# A fitted model's guesses for possibly hypothetical materials

* Li2Ce4Hf3Si3 [P4/mbm], (100) surface: ML-PBEsol workfunction 3.10 eV
* rhombohedral Li2 Mg3 Si2 [R-3m], (11-20) surface: ML-r2SCAN workfunction 3.64 eV
* orthorhombic C8H18BrLiN2O4 [Fdd2]: ML-HSE06 estimated electronic band gap 6.09 eV
* crystalline Mo3ZrC4 on amorphous ZrO2: ML-r2SCAN (remark: a learned potential made the glass; this method failed a lab check) eWF 4.05 eV
* cuprite-type Cu2O(111) with a CuZn(110) overlayer: ML-r²SCAN+rVV10 with HSE06 band edges electron injection barrier 1.04 eV
* tetragonal Cd1 Ge2 Mg1 N4 [I-4]: ML-r2SCAN αV/3 at 300 K 4.2 ppm/K
* film of TmTl(100) (Pm-3m) on ZnIn2Te4(100) (I-4): ML-r²SCAN+rVV10 with HSE06 band edges (remark: this method failed a lab check; 4f levels left out) electron injection barrier 0.67 eV
* ML MoSSe (S side down) in contact with Ti3C2Cl2: ML-r²SCAN+rVV10 with HSE06 band edges (remark: this method failed a lab check) electron injection barrier 0.31 eV